Please note that all values here are machine-learned estimates of the indicated method's results, not actual calculations or measurements. Some random noise has been added.

The surrogate HSE06 number for the binding energy for neutral pair from neutral constituents (isolated defects minus complex) of Br on O's site next to interstitial Ni in MgO (Fm-3m) is 0.6 eV.
What does surrogate HSE06 give for the pair binding energy (neutral charge states, negative if unbound) of the Sb_Se substitutional defect paired with C on the Se sublattice at nearest-neighbour distance in monolayer tungsten diselenide? 0.7 eV.
As for S on O's site next to interstitial Fe in Cu2O (Pn-3m), the binding energy E_b (neutral pair from neutral constituents, positive if bound) with surrogate HSE06 comes out at about 0.11 eV.
Estimated binding energy E_b (positive = bound) for neutral defects for a pair made of a gallium vacancy defect and a substitutional calcium impurity at the gallium site in GaSb (surrogate HSE06): 1.1 eV.
Modelling the C–Ta complex (C_i–Ta_i) in ZB indium phosphide with surrogate HSE06, one finds that the binding energy (positive if they attract) (between neutral defects) is 3.01 eV.
